ML-r2SCAN+U and HSE06 predicts that Si3MnO7 [C2221] has a max. thickness-shear k² of 0.5 %.

ML-r2SCAN gives ScMgON [Pca21] a max. thickness-shear k² of 19.6 %.

ML-r2SCAN gives FrZnSiO3(OH) [P212121] a max. thickness-shear k² of 0.3 %.

ML-r2SCAN gives Cd3As2S8 [P-4n2] a max. thickness-shear k² of 1.6 %.

ML-r2SCAN+rVV10 and r2SCAN gives SiSn2MoBr4O5 [Cmm2] a max. thickness-shear k² of 3.0 %.

ML-r2SCAN and HSE06 gives Sr15ZnCu2B2Pt4O29 [P-4m2] a max. thickness-shear k² of 0.5 %.

ML-r2SCAN and HSE06 predicts that SmGa7O12 [R3] has a max. thickness-shear k² of 5.0 %.

ML-r2SCAN predicts that Mg2Be2SiSn3As8 [I-4] has a max. thickness-shear k² of 0.1 %.

ML-r2SCAN gives GaCo2V2Sb [I-42d] a max. thickness-shear k² of 12.4 %.

ML-r2SCAN+rVV10 and r2SCAN predicts that Cd4MgTe5 [R3m] has a max. thickness-shear k² of 0.6 %.

ML-r2SCAN predicts that ZnInO2 [Cm] has a max. thickness-shear k² of 12.2 %.

ML-r2SCAN+rVV10 and r2SCAN predicts that Zn4MgSe5 [I-4] has a max. thickness-shear k² of 0.2 %.

ML-r2SCAN gives Sr3Nb6Si4O26 [P-62m] a max. thickness-shear k² of 7.8 %.

ML-r2SCAN predicts that Sc4Si3O12 [P1] has a max. thickness-shear k² of 2.4 %.

ML-r2SCAN predicts that TiY2O5 [Cmc21] has a max. thickness-shear k² of 0.3 %.

ML-r2SCAN gives OsNbSb [F-43m] a max. thickness-shear k² of 7.2 %.